monoclinic Hf2S3 (No. 9) by ML-r2SCAN, quasi-harmonic to first order -> mean linear thermal expansion coefficient at 300 K from r2SCAN 8.8 10⁻⁶/K
monoclinic SrB5O8(OH)·H2O (No. 14) by ML-r2SCAN+rVV10 -> effective mass of a hole (m*h) 12.4 m_e
LaSi2Ni3Ge2 (P21/m) by ML-r²SCAN -> shear modulus 62 GPa
monoclinic Sr2Ca6YAl27 (No. 8) by ML-r²SCAN -> intrinsic resistivity at 300 K 33.8 μΩ cm
Pb3O4(100) with a PbS(110) overlayer by ML-r2SCAN+rVV10 (remark: this method failed a lab check) -> interface separation energy 0.61 J m-2
InGaAs2(001)/ZrGa interface by ML-r2SCAN with HSE06 band edges (remark: this method failed a lab check) -> electron barrier height -0.11 eV
ZrNb3C4 (Cmmm), (131) surface by ML-RPBE -> RPBE adsorption energy of H 0.08 eV
Sb (R-3m), dilute Co solute by ML-r2SCAN+rVV10 -> heat of solution ΔH_sol from the pure element 1.56 eV
rhombohedral SrZr4MnI6O26 (No. 148) by ML-HSE -> predicted bandgap 4.21 eV
rhombohedral Bi7Ta3O18 (No. 146), Bi interstitial (Bi_i), growth conditions most conducive to defect formation by ML-r2SCAN with HSE06 band edges (remark: further charges may be stable) -> E_form (EF at midgap) 2.14 eV
trigonal LaCeO2Se (No. 156), (0001) surface by ML-r²SCAN -> surface formation energy 0.86 J m-2
HfPd3 on InGaP2(001) by ML-r2SCAN with HSE06 band edges (remark: this method failed a lab check) -> electron barrier height 0.85 eV
orthorhombic YTc3Si2 (No. 66) by ML-r2SCAN+rVV10 -> plasma frequency 3.45 eV
Ru(0001) on NaTaO3(010) (orthorhombic perovskite structure) by ML-r2SCAN+rVV10 with HSE06 band edges -> electron barrier height 0.47 eV
Mg3In2O6 (Pmc21) by ML-r²SCAN -> high-frequency dielectric constant ε∞ (r2SCAN) 3.69
trigonal Ni4Ta2O9 (No. 165) by ML-r2SCAN+U and HSE06 -> ion-clamped dielectric constant 4.56
4H-SiC(000-1)/LaRh3 interface by ML-r2SCAN with HSE06 band edges (remark: this method failed a lab check) -> electron barrier height 1.30 eV
monoclinic Gd2MoO5 (No. 12) by ML-r²SCAN -> bulk modulus B 155 GPa
Pmn21 WTe2(001) on Pnma P2O5(100) by ML-r2SCAN+rVV10 (remark: this method failed a lab check) -> interface separation energy 0.16 J m-2
hexagonal Be2SbAs (No. 186) by ML-r²SCAN -> bulk modulus B 74 GPa
monoclinic Li2LaEuO4 (No. 4) by ML-r²SCAN -> effective mass of electrons 18.6 m_e
Sc2Si2Sn2O11 (Pa-3) by ML-r²SCAN -> heat of formation -2.79 eV atom⁻¹
tetragonal Sr3Co2N3 (No. 139), neutral vacancy on the N sublattice (V_N), N-rich limit by ML-r²SCAN -> energy of formation 2.42 eV
orthorhombic Sr3Ta2O7 (No. 63) by ML-r²SCAN -> bulk modulus B 157 GPa